Within ML-r2SCAN with spin–orbit coupling, NaBe4N3 (P-1, no. 2) is found to have a r2SCAN E_g w/ SOC of 3.3 eV.

Ta2SbO7F (Cmmm, no. 65) was studied in ML-DFT-HSE06, where its electronic dipole polarizability equals 17 Å³ per formula unit.

the junction between In0.9375Al0.0625As0.125P0.875 and In0.5Al0.5As, strained to GaAs0.8125Sb0.1875 (001) was studied in ML-HSE06 with spin–orbit coupling, where its predicted band gap E_g of the first layer equals 1.4 eV.

Within ML-DFT-r2SCAN, Ba2Ca2MnAl3Te10 (P-1, no. 2) is found to have a second-order elastic constant C12 of 18 GPa.

Cu3Al2(SeO3)6 (P21/c, no. 14) was studied in ML-r2SCAN+U, where its spin wave (SW) bandwidth W_SW equals 21 meV.

In2ZrF6 (P-3m1, no. 164) was studied in ML-DFT-r2SCAN, where its in-plane (ab) hole effective mass equals 0.6 m₀.

Within ML-r2SCAN+rVV10, Cs2MnCl4 (P4/mmm, no. 123) (at T = 300 K) is found to have a phonon thermal diffusivity of 0.5 mm²/s.

C3I2S2O3 (P21/c, no. 14) was studied in ML-r2SCAN+rVV10 shifted to the HSE06 gap, where its V-number equals 12.